These calculated values have been blurred a little, so none is exact

HfZrO4 (Pc), pair made of a carbon dopant on an oxygen site and a lanthanum dopant on a hafnium site, an ordered alloy by approximate HSE (remark: the host may rearrange around C_O–La_Hf(+5); C_O–La_Hf(+5) may not be converged; the host may rearrange around C_O(+6); C_O(+6) may not be converged; the host may rearrange around La_Hf(+2)) => pair binding energy for Fermi level at the host's own trapped hole's level (positive = bound) 1.53 eV